Surrogate-model predictions

Crystal & Functional & Remark & Interface separation energy [J/m2] \\
\hline
tetragonal SrWO$_4$(101) with a tetragonal CoSn$_2$(100) overlayer & ML-r2SCAN+rVV10 & this method failed a lab check: work of separation & 0.5 \\
cubic SrTe(100) with a cubic HfW$_2$(100) overlayer & ML-r2SCAN+rVV10 & this method failed a lab check: work of separation & 1.4 \\
Pm-3m Ni3Ge(111) on Pm-3m FeRh(111) & ML-r2SCAN+rVV10 & - & 3.4 \\
Fm-3m Ni(100) on P4132 Ta3Al2C(100) & ML-r2SCAN+rVV10 & - & 4.7 \\
P42/mnm GeO2(100) on P63/mmc InGaO3(0001) & ML-r2SCAN+rVV10 & - & 0.3 \\
cubic ScPd$_3$(110) with a cubic PtAl(110) overlayer & ML-r2SCAN+rVV10 & - & 3.7 \\
P-4m2 CdZnTe2(001) [zincblende (100)] on F-43m CdTe(110) & ML-r2SCAN+rVV10 & - & 0.4 \\
cubic CdTe(110) with a tetragonal InGaSb$_2$(112) [zincblende (110)] overlayer & ML-r2SCAN+rVV10 & - & 0.9 \\
Pm-3m CsPbF3(100) on P-4m2 CdZnTe2(100) [zincblende (110)] & ML-r2SCAN+rVV10 & - & 0.2 \\
TiO$_2$(110) (P4$_2$/mnm) with a hexagonal MgTe(10$\bar{1}$0) overlayer & ML-r2SCAN+rVV10 & - & 0.6 \\
orthorhombic LaAsTe(101) with a cubic SrHg(100) overlayer & ML-r2SCAN+rVV10 & this method failed a lab check: work of separation & 1.1 \\
rhombohedral KLaS$_2$(10$\bar{1}$1) with a cubic Cu(111) overlayer & ML-r2SCAN+rVV10 & this method failed a lab check: work of separation & 0.9 \\
cubic RbH(100) with a rhombohedral Ba$_2$PCl(10$\bar{1}$4) overlayer & ML-r2SCAN+rVV10 & - & 0.4 \\
cubic RbCaF$_3$(100) with a cubic ZrRh$_3$(100) overlayer & ML-r2SCAN+rVV10 & this method failed a lab check: work of separation & 0.9 \\
P42/nmc Nb4O5(201) on Fddd BaAu2P4(011) & ML-r2SCAN+rVV10 & this method failed a lab check: work of separation & 1.9 \\
trigonal MgI$_2$(0001) with a cubic CoSi(111) overlayer & ML-r2SCAN+rVV10 & this method failed a lab check: work of separation & 0.5 \\